Approximate values from a learned model for real and hypothetical materials:

With ML-r²SCAN+rVV10 with HSE06 band edges, we obtain for V_Sb in Sr2MgBiSb [Cmc21] (optimal growth conditions for forming the defect) (remark: further charges may be stable) a formation energy with Fermi level in mid gap of 1.38 eV. With ML-HSE06, we obtain for Tl8Bi3Ta5O24 [R-3m] an estimated band gap of 0.59 eV.